According to ML-DFT-r2SCAN, Mo-H glass (22 at.% H, balance Mo) (remark: a learned potential made the glass) has an average number of nearest neighbors per atom of 11.6.
According to ML-DFT-r2SCAN, MnP-type ruthenium monophosphide has an ε_2 at 3 eV excluding the intraband (Drude) term of 16.5.
According to ML-DFT-r2SCAN, Cs2Cu2SnS4 in C2/c has an electronic band gap at the r2SCAN level without SOC of 1.31 eV.
According to ML-DFT-r2SCAN, YWNi6Mn5 in Imm2 has a μ_0M of 0.008 T.
According to ML-r²SCAN shifted to the HSE06 gap, Ca2Nb2O7 in Cmc21 has a V_d of 27.8.
According to ML-r²SCAN+SOC, CsRb3Cu2Si2 in Pm has a magnitude of the conduction-band spin splitting of 0.2 meV.
According to ML-r²SCAN+U, CuNiAlF6 in P-31c has a longitudinal acoustic velocity of 4.65 km/s.
At the ML-r²SCAN+rVV10 level, cubic GaAs(110) covered by trigonal La2O2S(0001) shows an interfacial dipole of -1.52 eV.
According to ML-DFT-r2SCAN, Ac8TiMn2Ga9Cu2 in Pmmm has a second-order elastic constant C33 of 87 GPa.
According to ML-DFT-r2SCAN, Ba2Pd6InSb in Cmm2 has a volume-normalized absorption cross section of a small nanosphere in water (400–700 nm) of 20.1 μm²/μm³.
According to ML-DFT-r2SCAN, Y3Cu12Bi3Te10 in P-6m2 has a solar absorptance at zero transmittance of 55.1 %.
At the ML-DFT-r2SCAN level, Cd3Lu4O9 in R3 shows an effective hole mass parallel to the ab plane of 3.1 m_0.